Machine-learning estimates for materials that may not exist.

crystal	functional	remark	result
melt-quenched amorphous Ta<sub>0.45</sub>Si<sub>0.34</sub>Sc<sub>0.21</sub>O<sub>1.29</sub>N<sub>0.55</sub>	ML-HSE06	a learned potential made the glass	predicted gap with tail states 3.60 eV
melt-quenched amorphous Si<sub>22</sub>Se<sub>78</sub> (at.%)	ML-HSE06	a learned potential made the glass	predicted gap without tail states 2.64 eV
melt-quenched amorphous Ge<sub>11</sub>Sb<sub>14</sub>Se<sub>75</sub> (at.%)	ML-r²SCAN+D3	a learned potential made the glass	predicted gap without tail states 1.43 eV
melt-quenched amorphous Ga<sub>14</sub>Si<sub>43</sub>Te<sub>43</sub> (at.%)	ML-HSE06	a learned potential made the glass	predicted gap without tail states 1.65 eV
melt-quenched amorphous Ge<sub>63</sub>Te<sub>37</sub> (at.%)	ML-r²SCAN+D3	a learned potential made the glass	predicted gap without tail states 1.04 eV
melt-quenched amorphous Ga<sub>11</sub>Ge<sub>17</sub>Sb<sub>10</sub>S<sub>62</sub> (at.%)	ML-r²SCAN+D3	a learned potential made the glass	predicted gap without tail states 2.14 eV
melt-quenched amorphous Ga<sub>2</sub>O<sub>3</sub>–Al<sub>2</sub>O<sub>3</sub>–SrO (65 mol% Ga<sub>2</sub>O<sub>3</sub>, 29.1 mol% Al<sub>2</sub>O<sub>3</sub>, 5.8 mol% SrO)	ML-r²SCAN	a learned potential made the glass	predicted gap with tail states 3.37 eV
melt-quenched amorphous Ga<sub>2</sub>O<sub>3</sub>–Al<sub>2</sub>O<sub>3</sub>–MgO–Sc<sub>2</sub>O<sub>3</sub> (66.7 mol% Ga<sub>2</sub>O<sub>3</sub>, 12 mol% Al<sub>2</sub>O<sub>3</sub>, 14.8 mol% MgO, 6.5 mol% Sc<sub>2</sub>O<sub>3</sub>)	ML-HSE06	a learned potential made the glass	predicted gap with tail states 4.34 eV
melt-quenched amorphous Y<sub>2</sub>O<sub>3</sub>–La<sub>2</sub>O<sub>3</sub>–SiO<sub>2</sub> (45.1 mol% Y<sub>2</sub>O<sub>3</sub>, 18.9 mol% La<sub>2</sub>O<sub>3</sub>, 36.1 mol% SiO<sub>2</sub>)	ML-r²SCAN	a learned potential made the glass	predicted gap with tail states 4.26 eV
melt-quenched amorphous Ge<sub>28</sub>Te<sub>14</sub>Se<sub>58</sub> (at.%)	ML-r²SCAN+D3	a learned potential made the glass	predicted gap without tail states 1.49 eV
melt-quenched amorphous GeO<sub>2</sub>–Ta<sub>2</sub>O<sub>5</sub>–MgO–Al<sub>2</sub>O<sub>3</sub> (67.8 mol% GeO<sub>2</sub>, 10.3 mol% Ta<sub>2</sub>O<sub>5</sub>, 17.2 mol% MgO, 4.6 mol% Al<sub>2</sub>O<sub>3</sub>)	ML-HSE06	a learned potential made the glass	predicted gap with tail states 4.75 eV
melt-quenched amorphous Sc<sub>2</sub>O<sub>3</sub>–SiO<sub>2</sub>–La<sub>2</sub>O<sub>3</sub> (37 mol% Sc<sub>2</sub>O<sub>3</sub>, 51.9 mol% SiO<sub>2</sub>, 11.1 mol% La<sub>2</sub>O<sub>3</sub>)	ML-HSE06	a learned potential made the glass	predicted gap with tail states 5.54 eV